Estimates, from a fitted model

# ML-estimated elastic constant c44 [GPa]; ML-estimated enthalpy of formation from the elements [eV per atom]; ML-estimated volume per atom [Å³ per atom]
Nd₂Au₅Cl₂₁ = 6.0 -0.98 28
Au2O = 7.7 -0.01 17.9
Pd₀.₁₄Ni₀.₈₆ = 114 -0.02 11.5
HgBi₂TeS₃ = 12.8 -0.28 27
TiVMo = 51 -0.11 15.5
La₂Y₂Ho₃ = 21.2 -0.06 33
LuRu2B2C = 58 -0.49 11.8
KCl₀.₈₉Br₀.₁₁ = 6.3 -2.25 32
Y₀.₇Tb₀.₃ = 23.3 -0.07 33
Cr0.03GaP0.97O4 = 33.4 -2.45 12.9
SrBrCl = 13.4 -2.71 29
S2O5Cl2 = 4.13 -1.04 18.7
Sm2SeO6 = 55 -2.67 13.3
W₀.₂₅Si₀.₇₅ = 172 -0.25 13.7
Y₅Pd₃ = 15.5 -0.74 25
Hf₃Sn = 46.5 -0.39 22
AlS = 10.4 -1.22 21
dysprosium disulfide = 48.8 -1.96 19.8
Fe0.7Cu0.3O = 38.4 -1.40 10.9
strontium nitride = 25.1 -0.70 23
FePt₆Zn = 106 -0.27 14.5
HfAu = 90 -0.59 19.1
Sr(HO)2 = 12.0 -2.01 12.0
LuSn₃ = 29.0 -0.46 25
CrFePd = 96 -0.04 13.5
Al10Co2CuIr3 = 85 -0.64 14.1
rubidium silver bismuth chloride = 7.9 -1.48 30
K₂TiCd₂F₁₀ = 16.5 -2.99 15.1
CoNb = 81 -0.18 14.1
Ca(CsO)2 = 8.3 -2.03 24
dysprosium(III) selenide = 34.1 -2.10 25
Ca₂ZnO₃ (space group No. 164) = 68 -2.79 12.7